ML-r2SCAN+SOC predicts that In3HfF7 [Cm] has a CB spin splitting of 7.2 meV.